Formula & Method & Free energy of solute segregation to grain boundaries [eV] \\
\hline
Ca-doped Co at 550 K & ML-DFT-r2SCAN & -1.50 \\
Mg solute in hcp Co at 500 K & ML-DFT-r2SCAN & -0.47 \\
Bi in Ag at 650 K & ML-DFT-r2SCAN & -0.32 \\
K-doped Ni at 450 K & ML-DFT-r2SCAN & -2.03 \\
Se-doped Ru at 700 K & ML-DFT-r2SCAN & -1.21 \\
Tc-doped Ti at 550 K & ML-DFT-r2SCAN & -0.44 \\
Sr-doped Ti at 500 K & ML-DFT-r2SCAN & -0.50 \\
La in Ag at 400 K & ML-DFT-r2SCAN & -1.00 \\